Machine-learning estimates, not calculations

With ML-predicted HSE06, we obtain for a fluorine-for-nitrogen substitution neighboring an arsenic-for-nitrogen substitution in hexagonal boron nitride an E_b (energy released on pairing) for (As_{N}–F_{N}) (q = -2) from As_{N} (q = 0) + F_{N} (q = -2) of 1.62 eV. With surrogate HSE06, we obtain for In on C's site next to a vacancy of Si in 3C-SiC (space group F-43m) an E_b (energy released on pairing) for neutral pair from neutral constituents of 4.71 eV.